hexagonal close-packed osmium, dilute W solute / ML-DFT (r2SCAN) / solution energy E$_{sol}$ (elemental solute reference) -0.12 eV
K2C3O5N4 (P21/c) / ML-DFT (r2SCAN) / rigidity modulus 7.6 GPa